Estimated by a model fitted to DFT

{"compound": "R-3c LaCuO3(01-12) covered by I4/mmm ZrH2(101)", "method": "ML-r²SCAN+rVV10", "work of separation (WoS) [J m-2]": 6.38}
{"compound": "P63/mmc Ru(0001) on Pm-3n Mo3Si(110)", "method": "ML-r²SCAN+rVV10", "work of separation (WoS) [J m-2]": 5.14}
{"compound": "P63mc BeO(0001)B covered by P63/mmc Zn(10-10)", "method": "ML-r²SCAN+rVV10", "remark": "this method failed a lab check: work of separation", "work of separation (WoS) [J m-2]": 0.94}
{"compound": "P63/mmc Mg(10-11) on Pm-3m YZn(100)", "method": "ML-r²SCAN+rVV10", "work of separation (WoS) [J m-2]": 1.93}
{"compound": "Rh(001) bonded to Sr-terminated SrHfO3(010)", "method": "ML-r²SCAN+rVV10", "remark": "this method failed a lab check: a work of adhesion's change between two substrates", "interfacial cleavage energy [J m-2]": 1.31}
{"compound": "Im-3m V(100) on Im-3m Cs(111)", "method": "ML-r²SCAN+rVV10", "work of separation (WoS) [J m-2]": 0.59}
{"compound": "P-3m1 SrMg2Bi2(10-11) covered by I-42d SiO2(101)", "method": "ML-r²SCAN+rVV10", "work of separation (WoS) [J m-2]": 1.7}
{"compound": "P42/ncm AuI(001) covered by Pm-3m HfIr3(100)", "method": "ML-r²SCAN+rVV10", "remark": "this method failed a lab check: work of separation", "work of separation (WoS) [J m-2]": 1.32}
{"compound": "R-3m CsICl2(12-32) covered by R-3m PdCoO2(0001)", "method": "ML-r²SCAN+rVV10", "remark": "this method failed a lab check: work of separation", "work of separation (WoS) [J m-2]": 1.67}
{"compound": "Fm-3m Li2O(111) covered by P63/mmc MoS2(0001)", "method": "ML-r²SCAN+rVV10", "work of separation (WoS) [J m-2]": 0.39}
{"compound": "Fm-3m Cu(110) on P21/c Ba2TiO4(001)", "method": "ML-r²SCAN+rVV10", "remark": "this method failed a lab check: work of separation", "work of separation (WoS) [J m-2]": 0.88}
{"compound": "R-3 CaPdF6(01-12) covered by Pnma Ca2SiO4(010)", "method": "ML-r²SCAN+rVV10", "work of separation (WoS) [J m-2]": 1.26}
{"compound": "P63/mmc Ho(10-10) covered by R-3m PdCoO2(0001)", "method": "ML-r²SCAN+rVV10", "work of separation (WoS) [J m-2]": 5.95}
{"compound": "Pm-3m PdCu3(110) covered by P6/mmm CoSn(20-21)", "method": "ML-r²SCAN+rVV10", "work of separation (WoS) [J m-2]": 2.66}
{"compound": "P4/nmm TaMoN(001) covered by Pm-3m LaZn(110)", "method": "ML-r²SCAN+rVV10", "work of separation (WoS) [J m-2]": 1.86}
{"compound": "R-3m Sb(0001) on P-3m1 Tm2O2S(0001)", "method": "ML-r²SCAN+rVV10", "remark": "this method failed a lab check: work of separation", "work of separation (WoS) [J m-2]": 0.38}
{"compound": "Pbcn W2C(111) on R-3 MgPdF6(01-12)", "method": "ML-r²SCAN+rVV10", "remark": "this method failed a lab check: work of separation", "work of separation (WoS) [J m-2]": 4.08}
{"compound": "P-6m2 WC(11-20) on Pm-3n Mo3Si(100)", "method": "ML-r²SCAN+rVV10", "work of separation (WoS) [J m-2]": 5.67}
{"compound": "P4/mmm PdHg(110) covered by P63/mmc Ti(0001)", "method": "ML-r²SCAN+rVV10", "work of separation (WoS) [J m-2]": 3.47}
{"compound": "C2/c BiVO4(010) covered by R-3 CrI3(0001)", "method": "ML-r²SCAN+rVV10", "work of separation (WoS) [J m-2]": 0.25}
{"compound": "P4/mmm MnPt(110) on Pm-3m BaMoO3(110)", "method": "ML-r²SCAN+rVV10", "work of separation (WoS) [J m-2]": 1.72}
{"compound": "P63mc BeO(0001)A covered by P63/mcm Ta5N6(0001)", "method": "ML-r²SCAN+rVV10", "remark": "this method failed a lab check: work of separation", "work of separation (WoS) [J m-2]": 4.11}
{"compound": "C2/m Y2Si2O7(010) covered by R-3m B(10-11)", "method": "ML-r²SCAN+rVV10", "work of separation (WoS) [J m-2]": 2.29}
{"compound": "Cmc21 Ge2ON2(100) covered by C2/m Ga2O3(100)", "method": "ML-r²SCAN+rVV10", "work of separation (WoS) [J m-2]": 1.06}
{"compound": "R-3c InF3(11-20) covered by P4/nmm PrOI(001)", "method": "ML-r²SCAN+rVV10", "work of separation (WoS) [J m-2]": 0.42}
{"compound": "R-3m RbSmSe2(10-14) covered by Im-3m W(110)", "method": "ML-r²SCAN+rVV10", "remark": "this method failed a lab check: work of separation", "work of separation (WoS) [J m-2]": 1.53}
{"compound": "P-3m1 PtTe2(0001) covered by Pnnm Zr2Se(100)", "method": "ML-r²SCAN+rVV10", "work of separation (WoS) [J m-2]": 1.13}
{"compound": "R-3m AgScO2(0001) on R-3m B6As(01-12)", "method": "ML-r²SCAN+rVV10", "work of separation (WoS) [J m-2]": 1.93}
{"compound": "Pnma LaScO3(001) covered by Pm-3m KZnF3(110)", "method": "ML-r²SCAN+rVV10", "work of separation (WoS) [J m-2]": 2.19}
{"compound": "I4/mmm ZrAl3(001) covered by P42/mnm V8N(100)", "method": "ML-r²SCAN+rVV10", "work of separation (WoS) [J m-2]": 4.4}
{"compound": "R-3m KLaS2(10-14) covered by I4/mmm Ba3In2O6(001)", "method": "ML-r²SCAN+rVV10", "work of separation (WoS) [J m-2]": 1.33}
{"compound": "Im-3m Li(100) covered by Fm-3m HfC(100)", "method": "ML-r²SCAN+rVV10", "work of separation (WoS) [J m-2]": 1.53}